Machine-learning estimates, not calculations

| Formula | Functional | Remark | W_sep [J m-2] |
|---|---|---|---|
| F-43m AlSb(110) on Fd-3m ZnRh2O4(110) | ML-estimated r2SCAN+rVV10 | - | 2.88 |
| I4/mcm TlInSe2(100) on Fd-3m Ge(111) | ML-estimated r2SCAN+rVV10 | - | 0.98 |
| HfSiS(001) deposited on ThSe(100) | ML-estimated r2SCAN+rVV10 | - | 0.93 |
| Nb3Te(111) deposited on Bi2Se3(0001) | ML-estimated r2SCAN+rVV10 | this method failed a lab check: work of separation | 2.38 |
| Ta2N(10-10) deposited on Sr2Ge(100) | ML-estimated r2SCAN+rVV10 | this method failed a lab check: work of separation | 1.74 |
| hexagonal C(0001) deposited on ZrIr3(111) | ML-estimated r2SCAN+rVV10 | - | 0.74 |
| MgB2(0001) deposited on ZrW2(111) | ML-estimated r2SCAN+rVV10 | - | 7.76 |
| Tl(10-10) deposited on CrB4(101) | ML-estimated r2SCAN+rVV10 | - | 1.47 |